Output of a DFT surrogate for real and hypothetical materials (not first-principles results):

Calculations on ZnMg3La3Si2 (Immm, no. 71) with ML-r²SCAN yield an estimated energy gap of 0.00 eV. Calculations on In2Bi (I4/mcm, no. 140) with ML-r²SCAN yield a compression modulus of 42.3 GPa. With ML-r2SCAN+rVV10 with HSE06 band edges, we obtain for the Fm-3m Xe (110)/I-42d AgAlS2 (101) heterojunction a valence band step from the substrate to the film of -1.73 eV. Calculations on Zr3MoN6 (C2/m) with ML-r²SCAN yield a heat of formation of -1.30 eV per atom.